# Estimates from a network trained on simulations for possibly hypothetical materials

With an ML model of a learned potential, we obtain for As–Sb–Te–Se glass (22 at.% As, 21 at.% Sb, 7 at.% Te and 50 at.% Se) a density of 4.86 g/cm³. With an ML model of a learned potential, we obtain for Ga–As–S glass (18 at.% Ga, 39 at.% As and 43 at.% S) a density of 3.65 g/cm³. With an ML model of a learned potential, we obtain for Ga–Si–Te–Se glass (5 at.% Ga, 24 at.% Si, 65 at.% Te and 6 at.% Se) a density of 4.46 g/cm³. With an ML model of a learned potential, we obtain for Ge-Mg-O-N glass (cation ratio Ge:Mg = 84:16, N/(N+O) = 0.27) a density of 3.74 g/cm³. Calculations on Si-Y-Mg-O-N glass (cation ratio Si:Y:Mg = 48:35:17, N/(N+O) = 0.2) with an ML model of a learned potential yield a density of 3.73 g/cm³. With an ML model of a learned potential, we obtain for Ge₀.₅₆Al₀.₂₉Sr₀.₁₅Ox glass a density of 3.50 g/cm³. Calculations on As–Te–Se glass (71 at.% As, 9 at.% Te and 20 at.% Se) with an ML model of a learned potential yield a density of 4.62 g/cm³. Calculations on Si-Mg-O-N glass (cation ratio Si:Mg = 71:29, N/(N+O) = 0.18) with an ML model of a learned potential yield a density of 2.58 g/cm³. Calculations on amorphous As77Sc23 oxynitride with 26% N with an ML model of a learned potential yield a density of 4.07 g/cm³. With an ML model of a learned potential, we obtain for Si-Al-Y-Sc-O-N glass (cation ratio Si:Al:Y:Sc = 68:26:3:3, N/(N+O) = 0.35) a density of 2.81 g/cm³. With an ML model of a learned potential, we obtain for amorphous Si41Sc38Al21 oxynitride with 11% N a density of 3.02 g/cm³. With an ML model of a learned potential, we obtain for amorphous As9Ge4Se69S18 a density of 3.72 g/cm³. Calculations on amorphous Al74La17Sc9 oxynitride with 20% N with an ML model of a learned potential yield a density of 3.84 g/cm³. With an ML model of a learned potential, we obtain for Ga–Ge–Se glass (15 at.% Ga, 35 at.% Ge and 50 at.% Se) a density of 4.72 g/cm³. Calculations on As–Te–Se glass (27 at.% As, 60 at.% Te and 13 at.% Se) with an ML model of a learned potential yield a density of 5.35 g/cm³. Calculations on amorphous Mg40Si34La26 oxynitride with 12% N with an ML model of a learned potential yield a density of 4.03 g/cm³. With an ML model of a learned potential, we obtain for Si₀.₇₃Al₀.₁₆Mg₀.₀₆La₀.₀₅Ox glass a density of 2.51 g/cm³. With an ML model of a learned potential, we obtain for Si-Al-O-N glass (cation ratio Si:Al = 53:47, N/(N+O) = 0.13) a density of 2.61 g/cm³. Calculations on Si-Y-Ta-O-N glass (cation ratio Si:Y:Ta = 52:38:10, N/(N+O) = 0.15) with an ML model of a learned potential yield a density of 4.23 g/cm³. With an ML model of a learned potential, we obtain for amorphous La47Sc25Si23Ti5 oxynitride with 23% N a density of 4.95 g/cm³. Calculations on Si-Ta-La-O-N glass (cation ratio Si:Ta:La = 47:29:24, N/(N+O) = 0.39) with an ML model of a learned potential yield a density of 5.51 g/cm³. Calculations on amorphous Si86Ti14 oxide with an ML model of a learned potential yield a density of 2.27 g/cm³. With an ML model of a learned potential, we obtain for Si–As–Sb–S glass (9 at.% Si, 21 at.% As, 24 at.% Sb and 46 at.% S) a density of 3.60 g/cm³. With an ML model of a learned potential, we obtain for amorphous S87Al13 oxynitride with 32% N a density of 3.09 g/cm³.